Si26Al13.4O37.6N23 glass by ML-r2SCAN (remark: a learned potential made the glass) => energy of formation -2.18 eV per atom
amorphous Si52Al48 oxynitride with 27% N by ML-r2SCAN (remark: a learned potential made the glass) => energy of formation -2.43 eV per atom
Sr17Al14.9Ti5Si4.6O58.5 glass by ML-r2SCAN (remark: a learned potential made the glass) => energy of formation -3.20 eV per atom
Y21.7Si15.5La1.5O52.1N9.2 glass by ML-r2SCAN (remark: a learned potential made the glass) => energy of formation -3.16 eV per atom
amorphous Mg79Te14Sc7 oxide by ML-r2SCAN (remark: a learned potential made the glass) => energy of formation -2.64 eV per atom
antimony-tellurium-selenium glass (22 at.% Sb, 10 at.% Te and 68 at.% Se) by ML-r²SCAN+D3 (remark: a learned potential made the glass) => energy of formation -0.04 eV per atom
amorphous Al75Sb21Ti4 oxide by ML-r2SCAN (remark: a learned potential made the glass) => energy of formation -2.80 eV per atom
silicon-arsenic-antimony glass (38 at.% Si, 60 at.% As and 2 at.% Sb) by ML-r²SCAN+D3 (remark: a learned potential made the glass) => energy of formation -0.20 eV per atom
amorphous As41Sr33La26 oxynitride with 23% N by ML-r2SCAN (remark: a learned potential made the glass) => energy of formation -2.42 eV per atom
amorphous Ti41Zn32Sr27 oxide by ML-r2SCAN (remark: a learned potential made the glass) => energy of formation -2.79 eV per atom
Si29.9Al4.1O66 glass by ML-r2SCAN (remark: a learned potential made the glass) => energy of formation -2.93 eV per atom
Si26Ca6.9Sc3.3O63.8 glass by ML-r2SCAN (remark: a learned potential made the glass) => energy of formation -3.06 eV per atom
Al31.7Sr4.4Si4O59.9 glass by ML-r2SCAN (remark: a learned potential made the glass) => energy of formation -3.14 eV per atom
Si14.8Al11.7Sc10.1Ti2.3O48.8N12.2 glass by ML-r2SCAN (remark: a learned potential made the glass) => energy of formation -2.78 eV per atom
Ge2SiSe7 glass by ML-r²SCAN+D3 (remark: a learned potential made the glass) => energy of formation -0.22 eV per atom
aluminum-tellurium-selenium glass (13 at.% Al, 7 at.% Te and 80 at.% Se) by ML-r²SCAN+D3 (remark: a learned potential made the glass) => energy of formation -0.15 eV per atom
Si14.8Ta14.1Ti3.9O55.7N11.4 glass by ML-r2SCAN (remark: a learned potential made the glass) => energy of formation -2.57 eV per atom
amorphous Si19Ga3Se34Te44 by ML-r²SCAN+D3 (remark: a learned potential made the glass) => energy of formation -0.13 eV per atom
Si24.9Al9.1Sc1.1O65 glass by ML-r2SCAN (remark: a learned potential made the glass) => energy of formation -2.97 eV per atom
Ga27.4Al13.5O54.3N4.7 glass by ML-r2SCAN (remark: a learned potential made the glass) => energy of formation -2.39 eV per atom
a-Al-Ta-Mg-O (cation ratio Al:Ta:Mg = 65:23:12) by ML-r2SCAN (remark: a learned potential made the glass) => energy of formation -3.05 eV per atom
Si22.2Ta9.5O68.3 glass by ML-r2SCAN (remark: a learned potential made the glass) => energy of formation -2.93 eV per atom
La26.2Mg7.6Si6.4O59.8 glass by ML-r2SCAN (remark: a learned potential made the glass) => energy of formation -3.39 eV per atom
gallium-antimony-sulfur glass (17 at.% Ga, 29 at.% Sb and 54 at.% S) by ML-r²SCAN+D3 (remark: a learned potential made the glass) => energy of formation -0.37 eV per atom
Si32.2Al1.3O66.4 glass by ML-r2SCAN (remark: a learned potential made the glass) => energy of formation -2.92 eV per atom
germanium-antimony-sulfur glass (18 at.% Ge, 17 at.% Sb and 65 at.% S) by ML-r²SCAN+D3 (remark: a learned potential made the glass) => energy of formation -0.25 eV per atom
amorphous Ge26Sb3Se71 by ML-r²SCAN+D3 (remark: a learned potential made the glass) => energy of formation -0.15 eV per atom
germanium-arsenic-selenium-sulfur glass (5 at.% Ge, 29 at.% As, 55 at.% Se and 11 at.% S) by ML-r²SCAN+D3 (remark: a learned potential made the glass) => energy of formation -0.05 eV per atom
amorphous Ge27Si15Se37S21 by ML-r²SCAN+D3 (remark: a learned potential made the glass) => energy of formation -0.30 eV per atom
Si21.1Al14.6Ti2.7O45.6N16 glass by ML-r2SCAN (remark: a learned potential made the glass) => energy of formation -2.44 eV per atom
a-LaGaAlON (20.1 at.% La, 17.2 at.% Ga, 3.7 at.% Al, 54.3 at.% O and 4.7 at.% N) by ML-r2SCAN (remark: a learned potential made the glass) => energy of formation -2.85 eV per atom
La16.6Si11Sc5.7Y4.5O62.2 glass by ML-r2SCAN (remark: a learned potential made the glass) => energy of formation -3.47 eV per atom